Estimates, from a fitted model

For each compound: ML-estimated formation enthalpy [eV/at.]; ML-estimated nanoindentation hardness [HV]
GdPd2: -0.86 414
Mn2NiAu: -0.20 291
Rb4HgBr6: -1.64 35.0
MnAl2Ge: -0.24 576
AgClO2F2: -0.53 70
Cs2TaF7: -3.39 132
LaBr2F: -3.11 133
MnI: -0.51 107
AgPC: 0.57 396
Ba3S4: -2.06 195
K2NaCrCO5: -2.08 410
rock salt TmP: -1.73 687
Mg3Cd6GaBr21: -1.27 68
Ho5Se7: -2.10 292
CrPb1.8Sr0.2O5: -1.64 220
BiTlBr6: -0.66 54
SrSc2F8: -4.22 327
TbBeBrO2: -3.13 457
Ca2ScO4: -3.33 631
MoFe (space group Pm-3m): 0.04 734
CdBrI: -0.88 45.1
Rb2GeCl6: -1.66 94
Cs2BeF4: -3.32 133
CuH2: 0.13 276
Cu3C2: 0.49 630
NiAu2Si: -0.13 327
FeS1.2768O0.0532: -0.58 241
Br2O5: 0.03 161
ErTc3Br15: -0.87 102
CsZnF3: -2.86 194
Ga1.73Sb0.27Se0.06: -0.10 287
K2Sm4O7: -3.29 587